Throughout this document, values are a machine-learned model's estimates of what the named functional would produce, not calculations or measurements. Some random noise has been added.

Method: surrogate HSE; property: binding energy (positive if they attract) (between neutral defects); structure: H on O's site next to interstitial Ni in monoclinic ZrO2 (P21/c); value: about 2.58 eV.
With exchange and correlation described by surrogate HSE, the binding energy E$_{b}$ (neutral defects, positive if bound) for C on P's site next to Se on P's site in zinc-blende InP (F-43m) is 1.64 eV.
Surrogate HSE puts the E_bind for neutral pair from neutral constituents (positive means attraction) for a pair made of As substituting for O and interstitial Pd in tetragonal GeO₂ at 3.0 eV.
The entry for the W_i-Ni_Al complex in θ-Al2O3 records the surrogate HSE complex binding energy (neutral defects, positive = bound) as 5.58 eV.
Based on surrogate HSE, the binding energy (positive if they attract) (between neutral defects) for the Re_Ga-In_Ga complex in 3C-gallium phosphide is estimated at about 0.5 eV.
